Approximate values: calculated results with some random noise added.

The approximate r2SCAN with HSE06 band edges result for the p-type Schottky barrier of ZrIr2/ZnO(0001) (remark: this method failed its lab check) is about 3.5 eV.
With approximate r2SCAN with HSE06 band edges, the p-type Schottky barrier for Ag/AlGaSb2(110) (remark: this method failed a lab check: a barrier's change between two contacts on one III–V crystal; this method failed a lab check: a barrier's change between two nitrides or other such compounds on Si or Ge) is about 0.60 eV.
Within approximate r2SCAN+rVV10 with HSE06 band edges, the p-type Schottky barrier for a monoclinic TaAs2(20-1) contact on orthorhombic KCuO2(010) (remark: this method failed a lab check: a barrier's change between two metals on one substrate) comes to about 1.13 eV.
The predicted p-type Schottky barrier for VSi2/ZnO(000-1) (remark: this method failed its lab check), using approximate r2SCAN with HSE06 band edges, is about 3.0 eV.
The approximate r2SCAN with HSE06 band edges functional places the p-type Schottky barrier for NbB on Ge(001) (remark: this method failed its lab check) at 0.5 eV.
Applied to an orthorhombic TiGe2(111) contact on tetragonal CuAlS2(101) (remark: this method failed a lab check: a barrier's change between two metals on one substrate), approximate r2SCAN+rVV10 with HSE06 band edges gives the p-type Schottky barrier as about 1.82 eV.
The table lists the approximate r2SCAN with hybrid band edges valence band offset (4H-SiC relative to HfTiO4) for the 4H-SiC/amorphous HfTiO4 interface (remark: a learned potential made the glass) as 1.47 eV.
Checked the approximate r2SCAN+rVV10 with HSE06 band edges p-type Schottky barrier for a tetragonal TiAl(110) contact on cubic ZnGa2O4(100) (remark: this method failed a lab check: a barrier's change between two metals on one substrate) and got 3.42 eV.
Using approximate r2SCAN+rVV10 with HSE06 band edges, we find that the p-type Schottky barrier for Pm-3m HoHg(111) on P42/nmc HgI2(001) (remark: this method failed a lab check: a barrier's change between two metals on one substrate; 4f levels left out) is 2.00 eV.
Approximate r2SCAN with HSE06 band edges puts the p-type Schottky barrier for Pd3Sn/Ge(110) (remark: this method failed its lab check) at 0.67 eV.
The p-type Schottky barrier for Ti5Si3/GaAs(110) (remark: this method failed a lab check: a barrier's change between two contacts on one III–V crystal; this method failed a lab check: a barrier's change between two nitrides or other such compounds on Si or Ge), according to approximate r2SCAN with HSE06 band edges, is about 0.85 eV.
Method: approximate r2SCAN+rVV10 with HSE06 band edges; property: p-type Schottky barrier; structure: an orthorhombic Y4C5(100) contact on cubic ZrO2(111) (remark: this method failed a lab check: a barrier's change between two metals on one substrate); value: about 4.72 eV.
The approximate r2SCAN with HSE06 band edges data give the p-type Schottky barrier for Gd5Si3/Si(001), with segregated S (remark: this method failed its lab check; 4f levels left out) as about 0.6 eV.
According to approximate r2SCAN with HSE06 band edges, the p-type Schottky barrier for a crystalline MoNb electrode on amorphous ZrO2, with 7 interfacial O atoms per nm² (remark: a learned potential made the glass; doubtful) equals 3.29 eV.
For VB/ZnO(000-1) (remark: this method failed its lab check), the p-type Schottky barrier at the approximate r2SCAN with HSE06 band edges level of theory is 2.7 eV.
With approximate r2SCAN with hybrid band edges, the valence band offset (GaN relative to Hf0.7Si0.3O1.45N0.36) for the GaN/amorphous Hf0.7Si0.3O1.45N0.36 interface (remark: a learned potential made the glass) is about 0.20 eV.
Applied to TiGe2/3C-SiC(001) (remark: this method failed its lab check), approximate r2SCAN with HSE06 band edges gives the p-type Schottky barrier as 1.8 eV.
For Fd-3m HfW2(100) on Fm-3m NaCl(100) (remark: this method failed a lab check: a barrier's change between two metals on one substrate), approximate r2SCAN+rVV10 with HSE06 band edges gives the p-type Schottky barrier as about 5.58 eV.
